# Approximate values from a learned model for materials that may not exist (not calculations)

Calculations on a dilute Ga dopant in In [I4/mmm] with ML-r2SCAN yield a solution energy E_sol (elemental solute reference) of 0.41 eV.
Calculations on a dilute N solute on C's site in C [P63/mmc] with ML-r2SCAN+rVV10 yield a solution energy E_sol (elemental solute reference) of 1.02 eV.